{"compound": "cubic HfZrRhCu", "space_group": "F-43m", "method": "ML-r2SCAN meta-GGA", "formation energy [eV per atom]": -0.49}
{"compound": "Zn0.1875Cd0.8125Se/Al0.625Ga0.375As0.4375Sb0.5625 on ZnTe(001)", "method": "ML-HSE06 + SOC", "remark": "this method failed a lab check", "hole barrier from the first layer into the second [eV]": -1.08}
{"compound": "orthorhombic Ta6V2Cu3O21", "space_group": "Pnma", "method": "ML-r2SCAN+D4", "bulk modulus [GPa]": 213}
{"compound": "monoclinic Ac2Si2S7", "space_group": "Pc", "system": "at 300 K", "method": "ML-r2SCAN meta-GGA", "isotopically pure lattice thermal conductivity [W/(m K)]": 0.84}
{"compound": "a-Zr0.28Sb0.12Te0.22S0.38", "method": "ML-r2SCAN meta-GGA", "remark": "a learned potential made the glass", "static dielectric constant": 25.5}
{"compound": "tetragonal CsLaBr4", "space_group": "P4/nbm", "method": "ML-r2SCAN+rVV10, without spin-orbit coupling, averaged at 300 K, over all directions", "mean hole mass [mₑ]": 2.73}
{"compound": "cubic Hf2Rh6C", "space_group": "Fm-3m", "method": "ML-r2SCAN meta-GGA", "predicted band gap [eV]": 0.00}
{"compound": "amorphous Si69La13Ca10Na8 oxide", "method": "ML-r2SCAN+rVV10", "remark": "a learned potential made the glass", "formation energy [eV/atom]": -3.11}
{"compound": "Cd3PI3", "space_group": "Pm", "method": "ML-r2SCANh", "electronic permittivity": 5.01}
{"compound": "hexagonal BN(0001) on Cu15Si4(100)", "method": "ML-r2SCAN+rVV10", "remark": "this method failed a lab check", "work of separation [J/m²]": 0.42}
{"compound": "monoclinic Be2CdNi3O6", "space_group": "Cm", "method": "ML-r2SCAN+U", "electron effective mass [electron masses]": 0.47}
{"compound": "rhombohedral Na3PdRh3O8", "space_group": "R-3m", "method": "ML-r2SCAN meta-GGA", "remark": "without LO-TO splitting", "highest zone-center phonon [cm⁻¹]": 557}
{"compound": "KGaSb4", "space_group": "Pnma", "system": "(101) surface", "method": "ML-RPBE", "adsorption energy of N by RPBE [eV]": 1.31}
{"compound": "amorphous Ta73Ge27 oxynitride with 22% N", "method": "ML-r2SCAN with HSE06's shift", "remark": "a learned potential made the glass; this method failed a lab check", "predicted Tauc gap [eV]": 3.72}
{"compound": "AgMo2SbO8", "space_group": "Cmm2", "method": "ML-r2SCAN meta-GGA", "shear modulus [GPa]": 30.6}
{"compound": "Mg2Pd3O8", "space_group": "C2/m", "method": "ML-r2SCAN meta-GGA", "electronic permittivity": 6.63}
{"compound": "monoclinic InTa2O6", "space_group": "P2_1/c", "method": "ML-r2SCAN+U, with HSE06's ε∞", "static dielectric constant": 46.3}
{"compound": "triclinic Cd(C4H3N2Cl)2(SCN)2", "space_group": "P-1", "method": "ML-r2SCAN+rVV10", "formation energy [eV per atom]": 0.00}
{"compound": "monoclinic Ta4Ni4Ge3O20", "space_group": "C2/m", "method": "ML-r2SCANh", "static dielectric constant": 17.0}
{"compound": "Zn(0001)/CaO(001) interface", "method": "ML-r2SCAN+rVV10 with HSE06 band edges", "electron barrier [eV]": 2.61}
{"compound": "ZrCo2 on Si(110), with Er segregation", "method": "ML-r2SCAN with HSE06 band edges", "remark": "this method failed a lab check; 4f levels left out", "electron barrier [eV]": 0.30}
{"compound": "cubic LiAl2O4", "space_group": "Fd-3m", "method": "ML-r2SCAN meta-GGA", "plasma frequency [eV]": 1.64}
{"compound": "monoclinic Sc5Se7", "space_group": "C2/m", "method": "ML-r2SCAN meta-GGA", "shear modulus [GPa]": 39.4}
{"compound": "a-Hf0.5Al0.21Sc0.15Zr0.14O1.82", "method": "ML-r2SCAN+rVV10", "remark": "a learned potential made the glass", "formation energy [eV/atom]": -3.64}
{"compound": "Al(111)/Ba2SnO4(001) interface", "method": "ML-r2SCAN+rVV10 with HSE06 band edges", "remark": "this method failed a lab check", "electron barrier [eV]": 0.49}
{"compound": "SmPd5Sb", "space_group": "P4/mmm", "system": "(001) surface", "method": "ML-RPBE", "adsorption energy of O by RPBE [eV]": 0.86}
{"compound": "La3Ni4Mn2", "space_group": "C2/m", "method": "ML-r2SCAN meta-GGA", "plasma frequency [eV]": 2.14}
{"compound": "CdSe", "space_group": "F-43m", "system": "Cd migration by the vacancy mechanism, charge: 2, path: the easiest", "method": "ML-r2SCAN+rVV10 on a learned potential's paths", "migration barrier [eV]": 0.85}
{"compound": "Ba4Y2W6SnO15", "space_group": "Amm2", "method": "ML-r2SCAN meta-GGA", "formation energy [eV per atom]": -2.52}
{"compound": "PbSn2Br6", "space_group": "R-3m", "method": "ML-r2SCAN+rVV10", "predicted band gap [eV]": 2.31}
{"compound": "(-132)-oriented triclinic Nd4Y2Hf6O21 surface", "space_group": "P1", "method": "ML-r2SCAN meta-GGA", "remark": "4f levels left out", "ionization energy [eV]": 6.09}
{"compound": "(001)-oriented tetragonal AgMn2AlSe4 surface", "space_group": "I-42m", "system": "from the bulk band edges", "method": "ML-HSE06 hybrid DFT", "ionization energy [eV]": 7.57}